Nb3Sn on AlSb(001)
functional: ML-r2SCAN
interfacial energy per unit area (γ_int): 0.82 J m⁻²

HfNi2Ga on AlN(0001)
functional: ML-r2SCAN
interfacial energy per unit area (γ_int): 1.82 J m⁻²